Machine-learning estimates, not calculations

BaH$_2$(001) [Pnma]/SrO$_2$(001) [I4/mmm] interface; estimated r²SCAN+rVV10; work of separation W$_{sep}$ 0.58 J/m²
I4/m Ti4O5(101) on P63/mmc Co(10-10); estimated r²SCAN+rVV10; work of separation W$_{sep}$ 4.18 J/m²